# Neural-network predictions for materials that may not exist (not calculations)

[ML-DFT-r2SCAN] RaMnNbSe4 [#57], temperature: 300: direction-averaged phonon thermal conductivity of the isotopically pure crystal at 300 K from the Boltzmann transport equation with r2SCAN = 1.16 W/m·K